SrScGa3O7 in Cmm2 by ML-r2SCAN+SOC -> spin-orbit-induced spin splitting in the valence band 0.03 meV
Ca3TaZn5Au3 in P-4 by ML-DFT-r2SCAN -> interband ε2 at 0.75 eV 56
La2Al4In3Sn in P-4m2 by ML-DFT-r2SCAN -> rms Fermi velocity ⟨v_F²⟩^(1/2) 6.65 ×10⁵ m/s
Li4Tb4Ni38Au in I4/mmm by ML-DFT-r2SCAN -> −Re(ε)/Im(ε) at a wavelength of 633 nm 0.37
Sr2ZnO3 in Pnma by ML-r2SCAN+SOC -> conduction-band spin splitting 0.0 meV
MgAu7In2Bi2 in C2/m by ML-DFT-r2SCAN -> DOS at EF 0.385 per eV per atom
Ta2Ni7Te in I4mm by ML-r2SCAN+rVV10 -> rms Fermi velocity ⟨v_F²⟩^(1/2) 2.89 ×10⁵ m/s
P6/mmm ScB2(11-20) on top of F-43m ZnS(100) by ML-r2SCAN+rVV10 with HSE06 band edges (remark: this method failed a lab check) -> Schottky barrier Φp 2.02 eV